crystal  space group  functional  remark  minimum lattice thermal conductivity κ_min [W/(m K)]
BiHfSi2O8  R-3m  ML-r²SCAN  probably metallic, and in good metals electrons carry most of the heat  1.43
CePtP  C2/c  ML-r²SCAN  probably metallic, and in good metals electrons carry most of the heat  0.648
TiCuAg4  F-43m  ML-r²SCAN  probably metallic, and in good metals electrons carry most of the heat  0.694
Zr5Ir4  Pnma  ML-r²SCAN  probably metallic, and in good metals electrons carry most of the heat  0.655
MgAu2Zn  P4/mmm  ML-r²SCAN  probably metallic, and in good metals electrons carry most of the heat  0.570
Nd5S7  C2/m  ML-r²SCAN  probably metallic, and in good metals electrons carry most of the heat  0.650
Ce2NdZnFe5MoO15  Cc  ML-r2SCAN+U  -  1.38
Hf2Ti2N3  C2/m  ML-r²SCAN  probably metallic, and in good metals electrons carry most of the heat  1.49
Si4SbAs5  I4/mmm  ML-r²SCAN  probably metallic, and in good metals electrons carry most of the heat  0.671
Ga4GeS7  Pc  ML-r2SCAN+rVV10  -  0.646
Ta12Sb2IrPd  Amm2  ML-r²SCAN  probably metallic, and in good metals electrons carry most of the heat  0.747
Ga2InN3  I-4m2  ML-r2SCAN+rVV10  -  1.40